Machine-learning estimates, not calculations

- hexagonal La2O3, Cr(i)–Be(La) complex: surrogate HSE06 (remark: shallow levels aren't counted) charge-state transition level (+3/+2) referenced to the VBM 1.89 eV
- AlN, Cl(N)–C(N) complex: ML-predicted HSE06 (remark: shallow levels aren't counted) charge-state transition level (+2/+1) referenced to the VBM 0.68 eV
- bixbyite Y2O3, Ni(i)–Cl(O) complex: estimated HSE06 (remark: shallow levels aren't counted) charge-state transition level (+3/+2) referenced to the VBM 1.66 eV
- β-Si3N4, H(i)–S(N) complex: estimated HSE06 (remark: shallow levels aren't counted) charge-state transition level (0/-2) referenced to the VBM 5.2 eV
- BN (space group F-43m), Li(i)–C(B) complex: surrogate HSE06 (remark: shallow levels aren't counted) charge-state transition level (0/-2) referenced to the VBM 5.77 eV
- Si, N(i)–Fe(i) complex: surrogate HSE06 (remark: shallow levels aren't counted) charge-state transition level (+1/0) referenced to the VBM 0.55 eV
- InGaZnO4 (space group P2/m), F(i)–Hf(Zn) complex, ordered alloy structure: ML-predicted HSE06 (remark: shallow levels aren't counted) charge-state transition level (+2/+1) referenced to the VBM 0.24 eV
- wurtzite ZnO (space group P63mc), Ag on Zn's site next to Ge on Zn's site: estimated HSE06 (remark: shallow levels aren't counted) charge-state transition level (+2/+1) referenced to the VBM 0.35 eV